Estimates for ideal, clean interfaces

| Formula | Method | Remark | Result |
|---|---|---|---|
| orthorhombic NiGe(101)/rhombohedral Th3N4(0001) stack | surrogate r²SCAN+rVV10 | this method failed a lab check: work of separation | work of interfacial separation 1.77 J/m2 |
| trigonal CdAs2O6(10-10)/monoclinic Lu2Si2O7(010) stack | surrogate r²SCAN+rVV10 | - | work of interfacial separation 1.04 J/m2 |
| Cu(001) deposited on Mo-terminated MoB2(0001) | surrogate r²SCAN+rVV10 | this method has passed no lab check, and failed one on pairs that react | work of separation (WoS) 4.19 J/m2 |
| cubic LaPb3(100)/cubic Si(100) stack | surrogate r²SCAN+rVV10 | this method failed a lab check: work of separation | work of interfacial separation 1.66 J/m2 |
| orthorhombic SrSi6N8(100)/orthorhombic Si2N2O(010) stack | surrogate r²SCAN+rVV10 | - | work of interfacial separation 5.1 J/m2 |
| cubic YH2(110)/tetragonal Cu2CdSiTe4(001) stack | surrogate r²SCAN+rVV10 | this method failed a lab check: work of separation | work of interfacial separation 1.34 J/m2 |
| P6/mmm YGa2(10-11) on Pnma PdGe(101) | surrogate r²SCAN+rVV10 | - | work of interfacial separation 2.23 J/m2 |
| tetragonal TiAl(101)/rhombohedral Bi3Se4(0001) stack | surrogate r²SCAN+rVV10 | - | work of interfacial separation 2.07 J/m2 |